Estimated by a model fitted to DFT

Compound, Space group, System, Theory, Binding energy for E_F pinned at the host's own trapped hole's level [eV]
HfO2, Pca21, substitutional As on the Hf sublattice next to interstitial H, ML-estimated HSE06, 0.31